Estimates for ideal, clean interfaces

We ran estimated r²SCAN+rVV10 on R-3c LaCuO3(01-12) on Fm-3m KF(100) (remark: this method failed a lab check: work of separation) and found that its work of interfacial separation is 1.04 J/m2.
We ran estimated r²SCAN+rVV10 on α-V3S(110) on a CaCu5-type ThIr5(0001) substrate and found that its work of interfacial separation is 4.62 J/m2.
We ran estimated r²SCAN+rVV10 on orthorhombic GeF2(101) on a hexagonal BN(0001) substrate and found that its work of interfacial separation is 0.23 J/m2.
We ran estimated r²SCAN+rVV10 on Fd-3m Mg2GeO4(111) on Pmn21 Cu2ZnSiS4(110) and found that its work of interfacial separation is 1.37 J/m2.
We ran estimated r²SCAN+rVV10 on TiSi2(111) [Fddd] on a scheelite-type ZrGeO4(103) substrate (remark: this method failed a lab check: work of separation) and found that its work of interfacial separation is 1.99 J/m2.
We ran estimated r²SCAN+rVV10 on cubic RuAl(111) on an orthorhombic TlAgTe(001) substrate (remark: this method failed a lab check: work of separation) and found that its work of interfacial separation is 2.36 J/m2.
We ran estimated r²SCAN+rVV10 on fcc Ag(111) on a B2 YAg(100) substrate and found that its work of interfacial separation is 2.43 J/m2.
When R-3 ZnPtF6(01-12) on C2/c BiO2(11-1) is calculated with estimated r²SCAN+rVV10, the work of interfacial separation is 0.23 J/m2.
When C40 TaGe2(0001) on an antifluorite Li2O(111) substrate is calculated with estimated r²SCAN+rVV10 (remark: this method failed a lab check: work of separation), the work of interfacial separation is 0.98 J/m2.
When tetragonal AlInP2(001) [zincblende (100)] on a trigonal CaZn2As2(10-11) substrate is calculated with estimated r²SCAN+rVV10, the work of interfacial separation is 1.08 J/m2.
We ran estimated r²SCAN+rVV10 on orthorhombic Ca2Si(001) on a hexagonal CdSe(11-20) substrate and found that its work of interfacial separation is 1.18 J/m2.
We ran estimated r²SCAN+rVV10 on orthorhombic Fe3C(110) on a TiSi2(001) [Fddd] substrate and found that its work of interfacial separation is 4.27 J/m2.
We ran estimated r²SCAN+rVV10 on Ta(110) in contact with Ta-terminated TaN(0001) (ε-TaN type) (remark: this method has passed no lab check, and failed one on pairs that react) and found that its work of separation (WoS) is 5.6 J/m2.
When CrB-type NiB(110) on a rhombohedral CaGa2As2(11-20) substrate is calculated with estimated r²SCAN+rVV10 (remark: this method failed a lab check: work of separation), the work of interfacial separation is 2.02 J/m2.
We ran estimated r²SCAN+rVV10 on rock-salt ThSe(100) on a fcc Ni(110) substrate and found that its work of interfacial separation is 3.03 J/m2.
We ran estimated r²SCAN+rVV10 on Pu2C3-type Y2C3(110) on a tetragonal ZnSnAs2(110) substrate (remark: this method failed a lab check: work of separation) and found that its work of interfacial separation is 2.09 J/m2.